Estimated by a model fitted to DFT

## 3C-SiC, nearest-neighbor pair of Be at a C site and Al in place of one Si atom
ML-HSE06 results
remark: shallow levels aren't counted
transition level above valence band (+1/0): 0.4 eV

## wurtzite BeO, interstitial Pd in charge state +2
ML-estimated r2SCAN results
migration barrier: 1.55 eV

## hexagonal GeO2, vanadium at an interstitial site adjacent to phosphorus on the germanium site
ML-predicted DFT-HSE06 results
remark: shallow levels aren't counted
donor ionization energy (0/+1): 1.29 eV

## zinc-blende BAs, Zr on interstitial sites [+2]
ML-estimated HSE06 results
long-range migration barrier: 2.57 eV

## TiO2, Pt(i) in the +4 charge state, anatase
ML-estimated r2SCAN results
hopping barrier for long-range diffusion: 1.81 eV

## Si3N4 [P63/m], Te on interstitial sites carrying total charge +2, β-phase
surrogate r2SCAN results
energy barrier for diffusion (excluding formation): 0.24 eV

## hexagonal La2O3 [P-3m1], nearest-neighbor pair of a Sc_La substitution and C replacing an O atom
ML-HSE06 results
remark: shallow levels aren't counted
+2/0 thermodynamic level (from VBM): 3.21 eV

## α-quartz SiO2 [P3221], C_O-Lu_Si pair
ML-predicted HSE06 results
reaction energy gain for C_O(+2) + Lu_Si(+1) → C_O–Lu_Si(+3): 5.08 eV

## C [Fd-3m], interstitial Cr atoms carrying total charge 0, diamond-cubic
estimated r2SCAN results
migration barrier: 2.31 eV

## zinc-blende AlAs [F-43m], vacancy of Al next to interstitial As
ML-HSE06 results
fixed-charge binding energy (q = 0): 2.98 eV

## 2H-MoS2 [P63/mmc], one Cu atom in an interstitial position and Li occupying one Mo site on neighbouring sites
estimated HSE06 results
binding energy (positive if they attract) (Li_Mo(-3) + Cu_i(+1) → Li_Mo–Cu_i(-2)): 1.93 eV

## zinc-blende GaP [F-43m], Se_P-Na_i pair
surrogate HSE06 results
remark: shallow levels aren't counted
location of ε(+2/0) above the valence band edge: 2.09 eV

## SnO2 [P42/mnm], titanium migration by the interstitial mechanism, rutile, charge +2
surrogate HSE06 results
migration barrier: 1.3 eV

## rhombohedral YOF, Fe in interstitial configuration carrying total charge +2
estimated r2SCAN results
energy barrier for diffusion (excluding formation): 2.21 eV

## Hf0.5Zr0.5O2 in hafnia's polar orthorhombic form, with Hf and Zr in alternate (001) planes, strontium atom occupying a hafnium site paired with substitutional tellurium on the oxygen sublattice
ML-predicted HSE06 results
remark: shallow levels aren't counted
transition level above valence band (+2/0): 1.73 eV

## o-HfO2 [Pca21], Na at an interstitial site directly beside the H_i defect
ML-estimated HSE06 results
energy released by the reaction H_i(+1) + Na_i(+1) → H_i–Na_i(+2): -0.08 eV

## wurtzite AlN, indium in place of one aluminum atom next to an aluminum atom at an interstitial site
ML-estimated HSE06 results
remark: shallow levels aren't counted
ε(+2/+1) referenced to the valence band edge: 3.5 eV

## zinc-blende ZnS, As-on-S substitution and Ni at an interstitial site on neighbouring sites
estimated HSE06 results
pair binding energy (As_S(-1) + Ni_i(0) → As_S–Ni_i(-1)): 0.31 eV

## Si2N2O [Cmc21], complex of an Al_Si substitution and Zr in place of one Si atom
ML-predicted HSE06 results
pair binding energy for a Fermi level at the conduction band's bottom: -1.06 eV

## zinc-blende GaAs [F-43m], Lu_Ga substitutional defect and a single Ca atom replacing Ga side by side
ML-estimated HSE06 results
remark: shallow levels aren't counted
0/-1 level, VBM-referenced: 0.09 eV

## zinc-blende InP, Nb in place of one In atom beside Ga in place of one P atom
estimated HSE06 results
binding energy of the neutral pair: 1.81 eV

## bixbyite Sc2O3, Fe interstitial in the first coordination shell of a vacancy left by a missing Sc atom
ML-predicted HSE06 results
pair binding energy for a Fermi level at mid-gap: 3.19 eV

## θ-Al2O3, -1 state of Ta substituting Al and migrating via a Al vacancy
surrogate r2SCAN results
migration barrier: 2.81 eV

## zinc-blende ZnTe, S_Te–V_Te complex [+1]
surrogate r2SCAN results
energy barrier for diffusion (excluding formation): 1.76 eV